In Mo3CsI3Cl4, ML-estimated volume per atom is 31.9 Å³. Chapter 3 focuses on Ba6Si5N, with an ML-estimated average volume per atom of 30 Å³.